Output of a DFT surrogate for possibly hypothetical materials.

Q: What does ML-DFT-r2SCAN give for bismuth niobate(103) in Imm2?
A: The ionization potential (IP) is 6.98 eV.

Q: What does ML-r2SCAN+rVV10 give for the (121) surface of ScGaO3 in Pnma?
A: The ionization potential (IP) is 6.97 eV.

Q: What does ML-DFT-r2SCAN give for calcium metaniobate(100) in Pmma?
A: The ionization potential (IP) is 6.36 eV.

Task: estimate the ML-DFT-r2SCAN result for tantalum(V) oxide(021) in Cmcm.
Answer: ionization potential (IP) 7.64 eV

Q: What does ML-DFT-r2SCAN give for Ga2GeTe(100) in I-42d?
A: The ionization potential (IP) is 4.75 eV.

Q: What does ML-DFT-r2SCAN give for the (100) surface of NaNbO3 in Pm-3m?
A: The ionization potential (IP) is 5.48 eV.

Task: estimate the ML-r2SCAN+rVV10 result for RbLaMgBr6(11-20) in P-31c.
Answer: ionization potential (IP) 7.10 eV

Q: What does ML-r2SCAN+rVV10 give for In2TeS5(100) in Cmcm?
A: The ionization potential (IP) is 5.91 eV.

Q: What does ML-DFT-r2SCAN give for Ra3InN3(01-15) in R3m?
A: The ionization potential (IP) is 2.14 eV.

Q: What does ML-DFT-r2SCAN give for the (021) surface of Ta2N3F in C2/m?
A: The ionization potential (IP) is 6.94 eV.

Task: estimate the ML-DFT-r2SCAN result for Ga2HfO5(110) in Cmcm.
Answer: ionization potential (IP) 7.06 eV

Q: What does ML-DFT-r2SCAN give for Na3Cd2ZnP3(11-20) in P-62m?
A: The ionization potential (IP) is 3.48 eV.

Q: What does ML-r2SCAN+rVV10 give for Zn2VN3(100) in Cmc21?
A: The ionization potential (IP) is 5.60 eV.

Task: estimate the ML-r2SCAN+rVV10 result for Rb3Y3ReAg5Cl21(010) in C2/c.
Answer: ionization potential (IP) 5.92 eV

Task: estimate the ML-DFT-r2SCAN result for the (010) surface of FrIn5Se4S4 in P1.
Answer: ionization potential (IP) 5.69 eV

Task: estimate the ML-DFT-r2SCAN result for the (010) surface of Na2SiSe3 in P-1.
Answer: ionization potential (IP) 5.07 eV